Learned estimates of DFT results for known or invented materials

We ran ML-DD-RSH-CAM on Zn on Se's site in MgZnSe2 (I-42d) (remark: further charges may be stable) and found that its transition level above valence band (0/-1) is 3.41 eV.
When a NiTe2 contact to 1L BiOCl is calculated with ML-r2SCAN+rVV10, the unrelaxed work of separation is 0.23 J/m².